Calculated results with some random noise added

GaN, Mg_Ga–F_i complex / approximate DFT-HSE06 (remark: Mg_Ga–F_i can rearrange into a lower defect; F_i can rearrange into a lower defect) / complex binding energy for n-type limit, E_F = E_c (energy cost of separating the pair): 0.05 eV
monoclinic ZrO2 [P21/c], Mg on Zr's site next to N on O's site / approximate DFT-HSE06 / complex binding energy for neutral pair from neutral constituents (energy cost of separating the pair): 3.15 eV
zincblende Si0.5Ge0.5, C_Si–V_Si complex, an ordered alloy / approximate DFT-HSE06 (remark: C_Si–v_Si can rearrange into a lower defect; C_Si(0) can rearrange into a lower defect) / complex binding energy for C_Si⁰ + V_Si¹⁺ ⇌ (C_Si-V_Si)¹⁺ (energy cost of separating the pair): 0.26 eV
beta-Si3N4, B_Si–Ti_Si complex / approximate DFT-HSE06 / complex binding energy for B_Si¹⁻ + Ti_Si⁰ ⇌ (B_Si-Ti_Si)¹⁻ (energy cost of separating the pair): 0.24 eV
4H-SiC, B_C–V_Si complex / approximate DFT-HSE06 (remark: B_C–v_Si can rearrange into a lower defect; v_Si can rearrange into a lower defect) / complex binding energy for B_C¹⁺ + V_Si⁰ + 2 h⁺ ⇌ (B_C-V_Si)³⁺ (energy cost of separating the pair): 2.62 eV
cubic diamond (C), Be_C–P_C complex / approximate DFT-HSE06 / complex binding energy for Be_C²⁻ + P_C¹⁺ ⇌ (Be_C-P_C)¹⁻ (energy cost of separating the pair): 1.88 eV
monoclinic HfO2 [P2_1/c], S_O–O_i complex / approximate DFT-HSE06 (remark: S_O–O_i(0) has rearranged away from the named sites) / complex binding energy for neutral pair from neutral constituents (energy cost of separating the pair): 1.9 eV
α-SnO [P4/nmm], V_O–V_Sn complex / approximate DFT-HSE06 / complex binding energy for neutral pair from neutral constituents (energy cost of separating the pair): 1.85 eV